Machine-learning estimates for real and hypothetical materials (not simulated directly):

[ML-HSE06 with spin–orbit coupling] Ge0.1875Si0.8125/Si0.65625Ge0.21875Sn0.125 heterojunction, strained to Si0.25Ge0.75 (001) (remark: this method failed a lab check): conduction band offset (second layer relative to the first layer) = 0.31 eV
[ML-r²SCAN] Bi3Co/HfO2 (remark: a learned potential made the glass): unrelaxed W_sep = 0.18 J/m2
[ML-r²SCAN] a-SiO2/(Be,Pr)Ox/a-HfO2 (Be:Pr = 75:25 in the interlayer) (remark: a learned potential made the glass; this method failed a lab check; the HfO2 is largely crystalline): ΔVt = -0.154 V
[ML-r²SCAN] rhombohedral ErPO3 in R3c, #161: shear modulus = 32.9 GPa
[ML-r²SCAN] cubic EuPtH3 in Pm-3m, #221, (110)-oriented surface: electron work function = 3.14 eV
[ML-r2SCAN and r2SCAN+rVV10] tetragonal BaCd3Te4 in P-4m2, #115: static relative permittivity = 12.4
[ML-r2SCAN+rVV10] trigonal YSbF6 in P3, #143: predicted energy gap = 5.11 eV
[ML-r²SCAN] rhombohedral Fr2GeTe3O12 in R-3m, #166, (10-14)-oriented surface: VBM depth below vacuum = 5.71 eV
[ML-r²SCAN] S in Au at 450 K: segregation free energy at grain boundaries (ΔF_seg) = -0.71 eV
[ML-r2SCAN+rVV10] Zn(0001) on C-ended W2C(110) (ζ-Fe2N structure) (remark: this method failed a lab check): interfacial cleavage energy = 1.76 J/m2
[ML-r2SCAN+rVV10] AlF3 (01−12) covered by Au (001) (remark: this method failed a lab check): interfacial cleavage energy = 0.33 J/m2
[ML-r2SCAN+U] monoclinic MnGeAs2O6 in P2_1/c, #14: bulk modulus K = 36.7 GPa